ML estimates for known or invented materials

| Crystal | Space group | Theory | Estimated band gap [eV] |
|---|---|---|---|
| C₁₂H₈N₂O₆S | Pmn2₁, #31 | ML-r²SCAN+rVV10 | 2.3 |
| Ag₆CaSr₅ | Immm, #71 | ML-DFT-r2SCAN | 0.0 |